Approximate values: calculated results with some random noise added.

The approximate HSE06 result for the VBO (Al₀.₅Ga₀.₅As − GaAs) of the interface between Al₀.₅Ga₀.₅As and the GaAs(001) substrate is -0.2 eV.
We report the approximate r2SCAN VBO (AlAs − GaAs) for the interface between AlAs and the GaAs(001) substrate as about -0.7 eV.
Our approximate r2SCAN estimate of the VBO (Ge − Si) for the interface between Ge and the Si(001) substrate is about 0.76 eV.
Q: What is the approximate HSE06 VBO (In₀.₅Al₀.₅P − In₀.₅Ga₀.₅P) for the interface of In0.5Al0.5P on In0.5Ga0.5P(001)? A: -0.34 eV.
Applied to the interface between In₀.₂₅Ga₀.₇₅As and the GaAs(001) substrate, approximate HSE06 gives the VBO (In₀.₂₅Ga₀.₇₅As − GaAs) as about 0.29 eV.
With the approximate HSE06 functional, the VBO (Al₀.₂₅Ga₀.₇₅As − GaAs) for the interface between Al₀.₂₅Ga₀.₇₅As and the GaAs(001) substrate works out to about -0.24 eV.
